Estimates for ideal, clean interfaces

crystal & method & remark & result \\
\hline
TaAs₂(10-1)/TaNi₂(001) interface & surrogate r2SCAN+rVV10 & - & work of separation per unit area 2.89 J m⁻² \\
Pnnm RuP2(010) on P63mc ZnO(11-20) & surrogate r2SCAN+rVV10 & - & work of separation per unit area 1.71 J m⁻² \\
Fm-3m Th(110) on P6/mmm NdGa2(10-12) & surrogate r2SCAN+rVV10 & - & work of separation per unit area 2.31 J m⁻² \\
film of Ta(110) on Nb₂O₅(110) (B-type pentoxide structure) & surrogate r2SCAN+rVV10 & this method failed a lab check: a work of adhesion's change between two substrates & interface separation energy 2.54 J m⁻² \\